Machine-learning estimates, not calculations

compound, system, theory, remark, (1+/0) level's depth below the conduction band minimum [eV]
m-hafnium(IV) oxide, F–La defect pair (F_i–La_Hf), surrogate HSE06, shallow levels aren't counted, 5.28